Formula, Symmetry, Functional, Interband imaginary permittivity ε″ at 0.5 eV
Sc2Hf3Al, P-3m1, ML-r2SCAN meta-GGA, 71
Rh4Ag2SnGe, P4/mmm, ML-r2SCAN meta-GGA, 29.6
LaCo6As4, P-6m2, ML-r2SCAN meta-GGA, 39.3
NbPd3Pt4, I4/mmm, ML-r2SCAN meta-GGA, 101